Estimates, from a fitted model

Columns: ML-estimated unit-cell parameter c [Å]; ML-estimated total thermal conductivity [W/(m K)]
SrZnSi (P4/nmm, #129) 8.2 3.31
LuMn4In8 (I4/mmm, #139) 5.7 11.5
Ce2Ga9Ge2Ni (P4/nmm, #129) 14.9 17.8
Rb2TmCl4 (I4/mmm) 17.0 2.71
ScMg2PO6 (R3, #146) 11.3 5.5
Yb3Pd3Al7Si5 (P6_3/mmc, #194) 10.4 16.4
BiCO3F (P-62c, #190) 8.9 1.04
HfAu1.28Al0.72 (P6_3/mmc, #194) 8.6 12.9
Ba3NaTe2O9 (P6_3/mmc, #194) 16.8 1.71
BaFe2Ge2 (I4/mmm, #139) 13.7 2.09
TmPdPb (P63mc) 4.62 13.7
LiGe3Pd (I4mm) 10.8 25.5
As1.52In0.38Mo6Se6 (P6_3/m, #176) 7.6 1.70
Dy3Mn3Au2Si (P-62m) 4.90 2.04
CdFe2Br8 (P4/mcc, #124) 13.6 1.02
EuMg2N2 (P-3m1, #164) 6.9 8.8
Zr3GaH12N (R3m, #160) 11.9 2.94
Yb7MgNi4Ge12 (P4/m, #83) 4.35 7.7
As2BeNi2 (I4/mmm) 9.0 25.1
PrInO4 (I4_1/amd, #141) 10.1 3.21
CsFe3Si8O21 (P-62c, #190) 11.3 3.80
AgCaAlF6 (P321) 7.6 1.47
Ca7CrPd9O28 (R3c) 10.6 4.40
Pt3Si0.75Ge1.25 (P6_3/mmc, #194) 8.3 11.4
ScFe0.95Mn0.05Ge (P-62m, #189) 3.76 4.73
CaCu0.35Ag1.4P2 (I4/mmm, #139) 13.5 11.2
KCdAs (P63/mmc) 8.9 2.77
TiMn0.96Ir2.04B2 (P-62m) 2.72 11.3
B2SO2 (P-3m1, #164) 6.4 12.2
LuFe1.25Si2Ni0.75 (I4/mmm, #139) 11.2 16.1
BaCr9Ge4 (I4/mcm) 7.7 3.02
ZnInSbS (R3m, #160) 22.0 3.96